Estimates, from a fitted model

ML-estimated heat of formation [eV per atom]
Na2O3Ti: -2.7
Cs6Fe4O13P2: -2.1
B3Fe7: -0.21
O10Re3: -1.5
MgNi5: -0.12
CaNbFe2NiPd2: -0.29
I6TaTe2: -0.34
CuGa2Tb: -0.56
KMoN2: -0.50
Li2CdS2 [Ibam]: -1.2
F11SmZr2: -4.1
In3NiTiV: -0.24
BaBi2O4 [R3c, no. 161]: -1.8
Cr2Sc: 0.01
Fe2.82Bi0.03O4: -1.7
Cu4Si3: -0.05